triclinic K3Li9Ta4S16 (No. 1) was studied in ML-r2SCAN+rVV10, where its n-type DOS effective mass equals 3.8 m_e.
Within ML-r2SCAN+rVV10, rhombohedral Bi2Te2S (No. 166) is found to have an n-type DOS effective mass of 0.174 m_e.
Within ML-r²SCAN, PbYbF5 (C2/c) is found to have an n-type DOS effective mass of 30 m_e.
tetragonal PrHO (No. 129) was studied in ML-r²SCAN, where its n-type DOS effective mass equals 0.81 m_e.